Predictions of a model fitted to DFT (not simulated directly).

bilayer SnBi2Te4 was studied in ML-r²SCAN+rVV10 (remark: this method failed a lab check), where its interfacial work of separation equals 0.310 J/m^2. Within ML-r²SCAN+rVV10, bilayer Bi2Te2S (remark: this method failed a lab check) is found to have an interfacial work of separation of 0.289 J/m^2. Within ML-r²SCAN+rVV10, bilayer ReSeS (remark: this method failed a lab check) is found to have an interfacial work of separation of 0.333 J/m^2. Within ML-r²SCAN+rVV10, bilayer Ta2AgF12 (remark: this method failed a lab check) is found to have an interfacial work of separation of 0.259 J/m^2. bilayer GeS was studied in ML-r²SCAN+rVV10 (remark: this method failed a lab check), where its interfacial work of separation equals 0.461 J/m^2. Within ML-r²SCAN+rVV10, bilayer SiSb (remark: this method failed a lab check) is found to have an interfacial work of separation of 0.275 J/m^2. Within ML-r²SCAN+rVV10, bilayer Ag2IF(H2O) (remark: this method failed a lab check) is found to have an interfacial work of separation of 0.568 J/m^2. bilayer VO(OH) was studied in ML-r²SCAN+rVV10 (remark: this method failed a lab check), where its interfacial work of separation equals 0.787 J/m^2. bilayer Ta2CS2 was studied in ML-r²SCAN+rVV10 (remark: this method failed a lab check), where its interfacial work of separation equals 0.385 J/m^2. bilayer IrI3 was studied in ML-r²SCAN+rVV10 (remark: this method failed a lab check), where its interfacial work of separation equals 0.251 J/m^2. Within ML-r²SCAN+rVV10, bilayer LiTa2S4 (remark: this method failed a lab check) is found to have an interfacial work of separation of 0.395 J/m^2. Within ML-r²SCAN+rVV10, bilayer CaSbS3 (remark: this method failed a lab check) is found to have an interfacial work of separation of 0.318 J/m^2. bilayer CrAg2Se4 was studied in ML-r²SCAN+rVV10 (remark: this method failed a lab check), where its interfacial work of separation equals 0.347 J/m^2. Within ML-r²SCAN+rVV10, bilayer LuPS4 (remark: this method failed a lab check) is found to have an interfacial work of separation of 0.228 J/m^2. Within ML-r²SCAN+rVV10, bilayer PdAsS (remark: this method failed a lab check) is found to have an interfacial work of separation of 0.458 J/m^2. bilayer CoSb2O3I2 was studied in ML-r²SCAN+rVV10 (remark: this method failed a lab check), where its interfacial work of separation equals 0.248 J/m^2. bilayer ScOBr was studied in ML-r²SCAN+rVV10 (remark: this method failed a lab check), where its interfacial work of separation equals 0.213 J/m^2. bilayer NbOsTe4 was studied in ML-r²SCAN+rVV10 (remark: this method failed a lab check), where its interfacial work of separation equals 0.374 J/m^2. Within ML-r²SCAN+rVV10, bilayer AuReSe4 (remark: this method failed a lab check) is found to have an interfacial work of separation of 0.312 J/m^2. Within ML-r²SCAN+rVV10, bilayer FeC2N2S2 (remark: this method failed a lab check) is found to have an interfacial work of separation of 0.217 J/m^2. Within ML-r²SCAN+rVV10, bilayer KB3H3O3 (remark: this method failed a lab check) is found to have an interfacial work of separation of 0.222 J/m^2. Within ML-r²SCAN+rVV10, bilayer RhSe (remark: this method failed a lab check) is found to have an interfacial work of separation of 0.541 J/m^2. Within ML-r²SCAN+rVV10, bilayer TiNbTe4 (remark: this method failed a lab check) is found to have an interfacial work of separation of 0.371 J/m^2. Within ML-r²SCAN+rVV10, bilayer SOs2 (remark: this method failed a lab check) is found to have an interfacial work of separation of 0.459 J/m^2.